Calculated results with some random noise added

monoclinic HfO2, nearest-neighbour pair of the Ta-on-Hf substitution and a single C atom replacing O by approximate HSE06 (remark: the host may rearrange around C_O–Ta_Hf(+5); C_O–Ta_Hf(+5) may not be converged) -> thermodynamic charge transition level (+5/+4) from the valence band 2.05 eV
4H-SiC, 1NN complex of the Cl_C substitutional defect with interstitial C by approximate HSE06 (remark: Cl_C–C_i(+1) has rearranged away from the named sites) -> association energy for Cl_C(+1) + C_i(0) → Cl_C–C_i(+1) 4.25 eV